# A fitted model's guesses

Formula & Symmetry & System & Theory & Surface energy γ [J/m2] \\
\hline
NbSn2 & Cmcm & (111) surface & ML-r²SCAN & 1.06 \\